Neural-network predictions for real and hypothetical materials (not calculations):

At the ML-r2SCAN+rVV10 level, NaInOSe (R3m) shows a vibrational free energy (298 K) of -10 meV/atom.
At the ML-r2SCAN+rVV10 level, MgBaTe2 (R-3m) shows a transverse sound speed of 1.93 km/s.
According to ML-r2SCAN shifted to the HSE06 gap, ThAsH (P63/mmc) has a refractive index at long wavelengths of 3.59.
According to ML-r2SCAN+rVV10, Al(001) on an YF3(111) (β-YF3 structure) substrate (remark: this method failed a lab check) has a work of adhesion (at most twice the metal's surface energy) of 0.467 J/m².
At the ML-r2SCAN+rVV10 level, BaCaAs (R3m) shows a highest plasma frequency of 1.66 eV.
At the ML-r²SCAN level, MgScTaNi (Pnma) shows an interband ε2 (1.25 eV) of 32.2.
At the ML-r2SCAN with HSE06's shift level, melt-quenched amorphous Si0.68Zn0.26Na0.06O1.33N0.22 (remark: a learned potential made the glass; this method failed a lab check) shows a refractive index at 633 nm of 1.631.
At the ML-r²SCAN level, Cr3Ni4Pd3Rh6 (P63/m) shows a lead of parallel spins over the best other order of -55 meV per magnetic atom.
At the ML-r²SCAN level, AlTa4Ir5 (P4/mmm) shows a cohesive energy with spin-orbit coupling of 7.22 eV/atom.
At the ML-r2SCAN+rVV10 level, Al2GaSi3Ag3Te12 (R3m) shows a magnetic moment of 0.000 μB per atom.
At the ML-r2SCAN with spin–orbit coupling level, Y10Te3Se6S4O2 (P-3) shows a conduction spin splitting of 0.0 meV.
According to ML-r²SCAN, YAg3Se3 (R-3) has a volume of 23.7 Å³ per atom.